Estimates from a network trained on simulations for possibly hypothetical materials (not simulated directly)

## KSbO₃/CaZrO₃ on SrTiO₃(001)
an ML model of a dielectric-dependent hybrid + spin-orbit coupling results
remark: this method failed a lab check
hole barrier from the first layer into the second: -0.21 eV

## LaAlO₃/AgSbO₃ on Ca₀.₅Pb₀.₅TiO₃(001)
an ML model of a dielectric-dependent hybrid + spin-orbit coupling results
remark: this method failed a lab check
hole barrier from the first layer into the second: -0.59 eV